According to ML-r2SCAN, TiMn10Ni4Mo (R-3) has an estimated VBM–CBM gap of 0.0 eV.